Properties predicted by machine learning for materials that may not exist:

formula	space group	case	theory	migration energy [eV]
LaSc2S4	Cmcm	S migration by the vacancy mechanism, path: the easiest	ML-r²SCAN+rVV10 on a learned potential's paths	1.55